Surrogate-model predictions

crystal	theory	remark	result
GaN(0001)A (P6_3mc) covered by ScAl3C3(0001) (P6_3/mmc)	estimated r2SCAN+rVV10	-	work of separation per unit area 3.7 J/m^2
LaRh2(110) (Fd-3m) covered by Re(0001) (P6_3/mmc)	estimated r2SCAN+rVV10	-	work of separation per unit area 3.7 J/m^2
SrPd2(100) (Fd-3m) covered by ScAl3(100) (Pm-3m)	estimated r2SCAN+rVV10	-	work of separation per unit area 3.3 J/m^2
KPrS2(0001) (R-3m) covered by V2O5(001) (P2_1/m)	estimated r2SCAN+rVV10	-	work of separation per unit area 0.7 J/m^2
MoSi2(101) (I4/mmm) covered by PdSi(111) (Pnma)	estimated r2SCAN+rVV10	-	work of separation per unit area 2.9 J/m^2
Al2O3(01-12) (R-3c) covered by SbI3(01-12) (R-3)	estimated r2SCAN+rVV10	-	work of separation per unit area 0.4 J/m^2
BeS(110) (F-43m) covered by Tl(10-11) (P6_3/mmc)	estimated r2SCAN+rVV10	this method failed a lab check: work of separation	work of separation per unit area 0.4 J/m^2
Sc2C(0001) (P-3m1) covered by TiSi(001) (Pnma)	estimated r2SCAN+rVV10	-	work of separation per unit area 2.5 J/m^2
I41/amd LuVO4(110) on R-3m RbTmO2(0001)	estimated r2SCAN+rVV10	-	work of separation per unit area 0.4 J/m^2
VNi3(101) (I4/mmm) covered by RuB2(001) (Pmmn)	estimated r2SCAN+rVV10	-	work of separation per unit area 5 J/m^2
MgGeP2(001) (I-42d) covered by PtAs2(110) (Pa-3)	estimated r2SCAN+rVV10	-	work of separation per unit area 1.8 J/m^2
TaN(100) (Fm-3m) covered by NbTe4(100) (P4/mcc)	estimated r2SCAN+rVV10	-	work of separation per unit area 1 J/m^2
R-3m KSmS2(0001) on I222 Ag2BaSnS4(010)	estimated r2SCAN+rVV10	-	work of separation per unit area 0.3 J/m^2
BaTiO3(010) (Amm2) covered by Zr3Te(110) (I-4)	estimated r2SCAN+rVV10	this method failed a lab check: work of separation	work of separation per unit area 2.4 J/m^2
Im-3m W(100) on Fm-3m Cu(111)	estimated r2SCAN+rVV10	-	work of separation per unit area 4 J/m^2
MoS2(0001) (P6_3/mmc) covered by Cu2HgGeS4(103) (I-42m)	estimated r2SCAN+rVV10	-	work of separation per unit area 0.3 J/m^2
BeAl2O4(101) covered by Ir(001)	estimated r2SCAN+rVV10	this method failed a lab check: a work of adhesion's change between two substrates	interface separation energy 1.6 J/m^2
LaMg3(111) (Fm-3m) covered by WB2(0001) (P6_3/mmc)	estimated r2SCAN+rVV10	-	work of separation per unit area 3.5 J/m^2
Mo5Ge3(101) (I4/mcm) covered by TiO(001) (C2/m)	estimated r2SCAN+rVV10	-	work of separation per unit area 2.7 J/m^2
YCuS2(100) (Pnma) covered by MoO3(100) (Pnma)	estimated r2SCAN+rVV10	-	work of separation per unit area 0.6 J/m^2
Ti5Si4(001) (P4_12_12) covered by ScNi2(110) (Fd-3m)	estimated r2SCAN+rVV10	-	work of separation per unit area 4.2 J/m^2
NaHoS2(10-14) (R-3m) covered by KNbO3(100) (Amm2)	estimated r2SCAN+rVV10	-	work of separation per unit area 0.5 J/m^2
La(100) (Fm-3m) covered by WC(11-20) (P-6m2)	estimated r2SCAN+rVV10	-	work of separation per unit area 3.4 J/m^2
Al-terminated Ti3AlC2(0001) covered by Al(111)	estimated r2SCAN+rVV10	this method has passed no lab check, and failed one on pairs that react	interface separation energy 2.2 J/m^2